Estimates, from a fitted model

# ML-estimated volume per atom [Å³]; ML-estimated Debye θ [kelvin]; ML-estimated heat conductivity [W/(m K)]
Gd<sub>4</sub>O<sub>7</sub>Se<sub>3</sub>Si<sub>2</sub> 15.5 337 2.30
MnHg(FBN)4 12.1 351 3.19
BrH<sub>6</sub>N<sub>2</sub>Zn 12.0 261 1.72
Ge<sub>4</sub>KLiO<sub>10</sub>Zn 13.6 390 2.23
AsS<sub>3</sub>Y<sub>3</sub> 24 327 2.64
Ba0.8Ca0.2H2 16.9 277 2.34
Ge<sub>4</sub>H<sub>2</sub>Li<sub>3</sub>NbO<sub>12</sub> 11.5 448 2.18
As<sub>2</sub>Mo<sub>2</sub>O<sub>9</sub> 14.0 313 2.64
Cs2CdV2O6Br2 22 203 0.89
Cl<sub>10</sub>HgO<sub>2</sub>Te<sub>2</sub> 27 136 0.70
LiGa<sub>0.4</sub>Al<sub>0.6</sub>Si 17.3 568 7.8
SnS<sub>0.91</sub>Se<sub>0.09</sub> 25 221 1.08
SbTeF5 17.9 192 0.88
P4/nmm B<sub>10</sub>Pt<sub>29</sub>Sn<sub>4</sub>Tm<sub>3</sub> 14.5 241 11.5
Cl<sub>2</sub>GaH<sub>5</sub>Hg<sub>7</sub>O<sub>2</sub> 17.9 125 0.78
Cu<sub>2</sub>KMg<sub>2</sub>Nb<sub>3</sub>O<sub>12</sub> 12.3 465 2.34
Br<sub>10</sub>PbY<sub>6</sub> 31 177 0.73
K3Li4Si3BF22 12.7 316 1.50
InSn<sub>2</sub>Te<sub>5</sub>Y 32 177 0.60
EuFe<sub>3</sub>Ge 16.1 297 5.5
Ag2SnH6SOF2 12.6 188 0.56
DyZn<sub>11</sub> 15.8 356 37.8
TeW 23 151 6.3
Ga<sub>2</sub>Sb<sub>2</sub>Sr 29 236 3.18
FeSCl 19.4 260 4.95
KBHC2N3 15.2 241 2.02
BaO<sub>24</sub>S<sub>6</sub>Zn<sub>5</sub> 12.3 404 1.87
C<sub>3</sub>CaCuLi<sub>5</sub>O<sub>6</sub> 11.0 459 2.00
CoFS 13.7 380 5.1
Rh<sub>4</sub>RuTm 15.8 326 21.8
C<sub>3</sub>CsN<sub>3</sub>NiO<sub>3</sub> 17.0 246 2.25
LiCaW2O8 12.1 336 2.57